# Predictions of a model fitted to DFT for real and hypothetical materials

Crystal, Method, Remark, Conduction band lineup (In₀.₀₆₂₅Al₀.₆₈₇₅Ga₀.₂₅As₀.₁₈₇₅Sb₀.₈₁₂₅ measured from InAs) [eV]
InAs–In₀.₀₆₂₅Al₀.₆₈₇₅Ga₀.₂₅As₀.₁₈₇₅Sb₀.₈₁₂₅ heterointerface (substrate: InAs(001)), ML-HSE06 + SOC, this method failed a lab check, 1.35